Approximate values from a learned model for known or invented materials (not simulated directly):

According to ML-r²SCAN+U, MnMoSiS5 in P-1 has a hole mass of 2.47 m_e.
At the ML-r²SCAN+U+rVV10 level, TiRb3Br6 in No. 14 shows a hole mass of 17.0 m_e.